Machine-learning estimates for known or invented materials:

Pm-3m CuAu3(110) on Cc Ga2Se3(010) was studied in ML-r²SCAN+rVV10 (remark: this method failed a lab check), where its interfacial work of separation equals 1.2 J/m^2.
Fm-3m Au(100) on Cmcm YGe3(010) was studied in ML-r²SCAN+rVV10 (remark: this method failed a lab check), where its interfacial work of separation equals 2.9 J/m^2.
Within ML-r²SCAN+rVV10, P42/mnm RuO2(110) on P21/m Nb2Se3(10-1) (remark: this method failed a lab check) is found to have an interfacial work of separation of 0.8 J/m^2.
P4/mmm NbIr(110) on P42/mnm TiO2(100) was studied in ML-r²SCAN+rVV10 (remark: this method failed a lab check), where its interfacial work of separation equals 2.3 J/m^2.
Hf(0001) covered by RuAl(100) was studied in ML-r²SCAN+rVV10 (remark: this method failed a lab check), where its interfacial work of separation equals 6.4 J/m^2.
TaIrTe4(001) covered by HfS2(0001) was studied in ML-r²SCAN+rVV10 (remark: this method failed a lab check), where its interfacial work of separation equals 0.3 J/m^2.
Within ML-r²SCAN+rVV10, P4/mmm MnIr(110) on Fm-3m Ag(110) (remark: this method failed a lab check) is found to have an interfacial work of separation of 2.9 J/m^2.
Fm-3m NaF(100) on F-43m CdSe(110), fit 3 was studied in ML-r²SCAN+rVV10 (remark: this method failed a lab check), where its interfacial work of separation equals 0.2 J/m^2.
Ag3AsSe3(11-20) covered by hexagonal Co(0001) was studied in ML-r²SCAN+rVV10 (remark: this method failed a lab check), where its interfacial work of separation equals 1.8 J/m^2.
Within ML-r²SCAN+rVV10, Ge3N4(10-10) covered by NbPd3(001) (remark: this method failed a lab check) is found to have an interfacial work of separation of 3.5 J/m^2.
Nb2C(100) covered by Ge(110) was studied in ML-r²SCAN+rVV10 (remark: this method failed a lab check), where its interfacial work of separation equals 3.1 J/m^2.
Within ML-r²SCAN+rVV10, hexagonal BN(0001) covered by AuSn4(010) (remark: this method failed a lab check) is found to have an interfacial work of separation of 0.3 J/m^2.
C2/m Nb2Se(001) on Fm-3m Cu(110), fit 3 was studied in ML-r²SCAN+rVV10 (remark: this method failed a lab check), where its interfacial work of separation equals 1.7 J/m^2.
Y4C5(010) covered by HgCdO2(100) was studied in ML-r²SCAN+rVV10 (remark: this method failed a lab check), where its interfacial work of separation equals 3.2 J/m^2.
Within ML-r²SCAN+rVV10, BaO(100) covered by CaF2(111), coincidence cell 2 (remark: this method failed a lab check) is found to have an interfacial work of separation of 0.3 J/m^2.
Within ML-r²SCAN+rVV10, Nb5Se4(110) covered by Dy2O2Te(101) (remark: this method failed a lab check) is found to have an interfacial work of separation of 0.9 J/m^2.